These calculated values have been blurred a little, so none is exact.

Going by approximate r²SCAN, the lowest energy found relative to the nearest pair (charge +1, 4.8 Å apart) for the Mg_Sc-V_O complex in cubic O₃Sc₂ should be 0.3 eV.
At the approximate r²SCAN level, the lowest energy found relative to the nearest pair (charge 0, 3.21 Å apart) for the C_N-P_Si complex in orthorhombic N₂OSi₂ (Cmc2₁, #36) is about 0.79 eV.
The approximate r²SCAN number for the lowest energy found relative to the nearest pair (charge -1, 3.23 Å apart) of the Li_Zn-S_O complex in wurtzite OZn (P6₃mc, #186) is about -0.26 eV.
The approximate r²SCAN functional places the lowest energy found relative to the nearest pair (charge +1, 4.24 Å apart) for Al on Ti's site next to a vacancy of O in anatase TiO2 (I41/amd) at 0.37 eV.
The value we adopt for the approximate r²SCAN lowest energy found relative to the nearest pair (charge 0, 3.23 Å apart) of the F_O-Na_Zn complex in zincite (OZn) is about 0.63 eV.
In approximate r²SCAN, the lowest energy found relative to the nearest pair (charge +1, 4.7 Å apart) associated with the B_Ga-O_As complex in zincblende AsGa (F4̄3m, #216) is 0.12 eV.
The approximate r²SCAN result for the lowest energy found relative to the nearest pair (charge +2, 4.44 Å apart) of the F_S-F_S complex in 2H-MoS₂ (P6₃/mmc, #194) (remark: F_S–F_S(+2) has its parts in two layers) is 0.57 eV.
